| formula | space group | method | spin splitting of the valence band [meV] |
|---|---|---|---|
| NaTl2RhI6 | P-3m1 | ML-r2SCAN+SOC | 0.00 |